# Surrogate-model predictions for known or invented materials (not first-principles results)

With ML-r2SCAN+U, we obtain for KFe3(SeO4)2(OH)6 (space group R-3m) a vibrational free energy F_vib at T = 50 K of 126.5 meV atom⁻¹.

Calculations on AlCu7 (space group Fm-3m, No. 225) with ML-DFT-r2SCAN yield a vibrational free energy F_vib at T = 50 K of 33.0 meV atom⁻¹.